## MgTl2Se3O11 [C2, no. 5]
ML-HSE06 hybrid DFT results
estimated band gap E_g: 5.07 eV

## a-(Ga2O3)0.653(SrO)0.347
an ML model of a learned potential results
density: 4.22 g/cm^3

## Sc2GeS4 [Pnma, no. 62], gallium replacing germanium
ML-HSE06 hybrid DFT results
remark: further charges may be stable
trap level E_t − E_v (+1/0): 0.81 eV

## CaLa2Cu14NiAu [P4/mmm], (001) surface
ML-DFT (PBEsol) results
work function Φ: 2.85 eV

## Os(0001) bonded to scheelite-structured BaWO4(101)
ML-r2SCAN+rVV10 results
remark: this method failed a lab check
work of separation (WoS): 0.58 J m-2

## a-Ge28Te43Se29
ML-r2SCAN+rVV10 results
remark: a learned potential made the glass
density: 4.93 g/cm^3

## Rb12La6U2Ta4S41 [C2, no. 5]
ML-r2SCAN+rVV10 results
estimated band gap E_g: 1.10 eV

## C3H4N4O [P2_1/c, no. 14], oxygen interstitial
ML-r2SCAN with HSE06 band edges results
remark: further charges may be stable
trap level E_t − E_v (+1/0): 0.83 eV